Zr2Cu on GaN(0001) / ML-r²SCAN with HSE06 band edges (remark: this method failed a lab check) / electron injection barrier: 1.01 eV